Surrogate-model predictions

I41/amd Mg2NF(001) on P42/nmc ZrO2(001) by surrogate r2SCAN+rVV10 -> work of separation 0.95 J/m²
interface between Sr (001) and B-terminated TaB2 (0001) by surrogate r2SCAN+rVV10 (remark: this method has passed no lab check, and failed one on pairs that react) -> work of separation 2.36 J/m²
Pnma Nb2C(011) on I-42d SiO2(110) by surrogate r2SCAN+rVV10 (remark: this method failed a lab check: work of separation) -> work of separation 1.83 J/m²
Pnma SrRuO3(010) on R-3 BiI3(01-12) by surrogate r2SCAN+rVV10 (remark: this method failed a lab check: work of separation) -> work of separation 0.95 J/m²
cubic Fe4N (100) grown on tetragonal TiAlN2 (110) [rock salt (100)] by surrogate r2SCAN+rVV10 -> work of separation 3.19 J/m²
cubic MgAl2O4 (111) grown on orthorhombic FeP2 (001) by surrogate r2SCAN+rVV10 -> work of separation 2.52 J/m²
orthorhombic SrHfO3 (010) grown on cubic PbS (100) by surrogate r2SCAN+rVV10 -> work of separation 1.36 J/m²
B2 TbMg (110) grown on monoclinic MoO2 (100) by surrogate r2SCAN+rVV10 -> work of separation 3.38 J/m²
cubic ErSb (100) grown on tetragonal GeO2 (100) by surrogate r2SCAN+rVV10 (remark: this method failed a lab check: work of separation) -> work of separation 1.07 J/m²
Pnma Ir3Si4(100) on P-4m2 AlInP2(100) [zincblende (110)] by surrogate r2SCAN+rVV10 (remark: this method failed a lab check: work of separation) -> work of separation 1.85 J/m²
orthorhombic LaOS (110) grown on hexagonal MoTe2 (0001) by surrogate r2SCAN+rVV10 -> work of separation 0.42 J/m²
orthorhombic Ti6Ge5 (110) grown on hexagonal Mg (10-10) by surrogate r2SCAN+rVV10 -> work of separation 1.96 J/m²
Pm-3m ScRh3(110) on Fm-3m Al(100) by surrogate r2SCAN+rVV10 -> work of separation 5.2 J/m²
Cmcm CaAg(001) on P63/mmc Mg(10-10) by surrogate r2SCAN+rVV10 -> work of separation 1.36 J/m²
cubic BeS (110) grown on trigonal Sm2O2S (0001) by surrogate r2SCAN+rVV10 -> work of separation 1.07 J/m²
orthorhombic PdSe2 (001) grown on trigonal Te (10-10) by surrogate r2SCAN+rVV10 -> work of separation 0.39 J/m²